# Values estimated by a neural network for possibly hypothetical materials

SnMg4Si [No. 166] by ML-r²SCAN + spin-orbit coupling -> energy separation of the spin-split valence bands 0.00 meV
ZrSrF6 [No. 14] by ML-r²SCAN + spin-orbit coupling -> energy separation of the spin-split valence bands 0.00 meV